Task: estimate the ML-r2SCAN meta-GGA result for Zr2Ni on InGaAs2(110).
Answer: energy per unit interface area -0.5 J/m^2

Task: estimate the ML-r2SCAN meta-GGA result for YRh on AlN(000-1).
Answer: energy per unit interface area 1.7 J/m^2

Q: What does ML-r2SCAN meta-GGA give for a film of nickel monosilicide on cadmium telluride (001)?
A: The energy per unit interface area is 1.3 J/m^2.

Task: estimate the ML-r2SCAN meta-GGA result for a film of TaV2 on silicon (111), with segregated P.
Answer: energy per unit interface area -0.2 J/m^2

Q: What does ML-r2SCAN meta-GGA give for a film of PdCu3 on AlGaAs2 (001)?
A: The energy per unit interface area is 0.7 J/m^2.

Q: What does ML-r2SCAN meta-GGA give for a film of LaGa2 on diamond (110)?
A: The energy per unit interface area is 4.0 J/m^2.

Task: estimate the ML-r2SCAN meta-GGA result for a film of ScIn3 on O-terminated diamond (001).
Answer: energy per unit interface area -4.4 J/m^2

Q: What does ML-r2SCAN meta-GGA give for a film of MgRh on zinc selenide (001)?
A: The energy per unit interface area is 0.1 J/m^2.

Task: estimate the ML-r2SCAN meta-GGA result for Mo3Ge on ZnO(000-1).
Answer: energy per unit interface area 0.7 J/m^2

Task: estimate the ML-r2SCAN meta-GGA result for Y3Au2 on 4H-SiC(0001).
Answer: energy per unit interface area 1.3 J/m^2

Q: What does ML-r2SCAN meta-GGA give for a film of IrSn on 6H-SiC (0001)?
A: The energy per unit interface area is 1.2 J/m^2.

Task: estimate the ML-r2SCAN meta-GGA result for Ag3Sn on AlP(001).
Answer: energy per unit interface area 0.9 J/m^2

Q: What does ML-r2SCAN meta-GGA give for PdSn4 on BAs(001)?
A: The energy per unit interface area is 0.6 J/m^2.

Task: estimate the ML-r2SCAN meta-GGA result for a film of copper disulfide on In2AsP (001).
Answer: energy per unit interface area -0.1 J/m^2

Q: What does ML-r2SCAN meta-GGA give for a film of titanium carbide on cadmium sulfide (0001)?
A: The energy per unit interface area is -0.4 J/m^2.

Q: What does ML-r2SCAN meta-GGA give for ZrPt3 on c-BN(001)?
A: The energy per unit interface area is 4.1 J/m^2.